Machine-learning estimates, not calculations

| formula | symmetry | case | theory | remark | result |
|---|---|---|---|---|---|
| monoclinic HfO2 | P21/c | Ba on Hf's site next to interstitial Mn | ML-predicted hybrid DFT (HSE06) | - | binding energy (positive if they attract) (Ba_Hf(0) + Mn_i(+4) → Ba_Hf–Mn_i(+4)) 0.62 eV |
| tetragonal zirconium oxide | - | carbon–vacancy pair moving on the zirconium sublattice, charge state -4 | surrogate hybrid DFT (HSE06) | - | migration barrier 3.15 eV |
| corundum (aluminium oxide) | - | substitutional fluorine on the oxygen site complexed with substitutional rhenium on the aluminum site (F_O–Re_Al) | ML-estimated hybrid DFT (HSE06) | shallow levels aren't counted | transition level above valence band (+3/+2) 2.4 eV |
| 4H-SiC | P63mc | F on Si's site next to vanadium (V, which isn't a vacancy) on Si's site | estimated hybrid DFT (HSE06) | shallow levels aren't counted | transition level below conduction band (-1/-2) 0.62 eV |
| beta-gallia | - | substitutional indium on the gallium site complexed with an interstitial lithium atom (In_Ga–Li_i) | estimated hybrid DFT (HSE06) | - | binding energy (positive if they attract) (between neutral defects) 0.03 eV |
| HfSiO4 | I41/amd | Ga on Hf's site next to K on Si's site | ML-hybrid DFT (HSE06) | - | binding energy (positive if they attract) (Ga_Hf(-1) + K_Si(0) → Ga_Hf–K_Si(-1)) 1.72 eV |
| silicon (Si) | - | substitutional phosphorus atom complexed with an interstitial carbon atom (P_Si–C_i) | ML-predicted hybrid DFT (HSE06) | - | binding energy (positive if they attract) (P_Si(+1) + C_i(-1) → P_Si–C_i(0)) 0.86 eV |
| alpha-quartz SiO2 | P3221 | Cu on Si's site next to Zr on Si's site | surrogate hybrid DFT (HSE06) | shallow levels aren't counted | transition level above valence band (0/-1) 1.56 eV |
| gallium(III) nitride (GaN) | - | interstitial hydrogen atom complexed with an interstitial vanadium atom | ML-predicted hybrid DFT (HSE06) | shallow levels aren't counted | transition level below conduction band (+2/+1) 1.17 eV |
| wurtzite AlN | P63mc | B on Al's site next to interstitial C | ML-estimated hybrid DFT (HSE06) | - | binding energy (positive if they attract) (B_Al(0) + C_i(+4) → B_Al–C_i(+4)) 2.31 eV |
| zinc(II) oxide (ZnO) | - | substitutional arsenic on the oxygen site complexed with a zinc-on-oxygen antisite defect (As_O–Zn_O) | estimated hybrid DFT (HSE06) | shallow levels aren't counted | transition level above valence band (0/-1) 2.45 eV |
| ordered Hf0.5Zr0.5O2 | Pc | substitutional titanium on the hafnium site complexed with an interstitial cobalt atom (Ti_Hf–Co_i), alloy in an ordered configuration | ML-estimated hybrid DFT (HSE06) | - | binding energy (positive if they attract) (Fermi level at mid-gap) 0.37 eV |
| MgO | Fm-3m | Al on Mg's site next to Fe on Mg's site | ML-hybrid DFT (HSE06) | - | binding energy (positive if they attract) (Al_Mg(+1) + Fe_Mg(-1) → Al_Mg–Fe_Mg(0)) 0.48 eV |
| beta-silicon nitride | P63/m | substitutional aluminum on the silicon site complexed with substitutional arsenic on the silicon site (Al_Si–As_Si) | ML-predicted hybrid DFT (HSE06) | shallow levels aren't counted | transition level above valence band (+1/0) 0.05 eV |